Please note that all values here are machine-learned estimates of the indicated method's results, not actual calculations or measurements. Some random noise has been added.

Property: pairwise binding energy; system: H substituting for Si and the Mo_i defect on neighbouring sites in silicon (remark: all defects neutral); surrogate HSE06 value: about 2.21 eV.
The surrogate HSE06 result for the binding energy (drop in energy from two distant neutral defects to one neutral pair) of Se substituting for N directly beside a single Cl atom replacing N in GaN is 0.6 eV.
With the surrogate r2SCAN+rVV10 functional, the relaxed adhesion energy (work per area to split the interface, minimized over which surface keeps the impurity) for an interface holding 3.7e14 B atoms per square centimetre between Mg(0001) and V-ended A15-type V3Si(001) (remark: this method has passed no lab check, and failed one on pairs that react) works out to about 2.4 J/m².
Based on surrogate r2SCAN, the segregation energy per dopant atom for the Ag interstitial at the Si(111) face beneath a layer of Ir (remark: an idealized interface) is estimated at -2.3 eV.
Note that the surrogate HSE06 pair binding energy for the first-neighbour pair formed by the Co interstitial and a single Pt atom replacing Sr in SrTiO3 (remark: all defects neutral) is 1.96 eV.
Surrogate HSE06 puts the incremental interstitial binding energy for a complex of one vacancy and three Te on adjoining lattice sites in silicon after capturing one H atom in an interstitial position (remark: all defects neutral) at 2.5 eV.
